Estimates from a network trained on simulations for materials that may not exist:

[ML-r2SCAN+U] Sc2Fe2Ga2O9 (space group Pbam): shear modulus = 75 GPa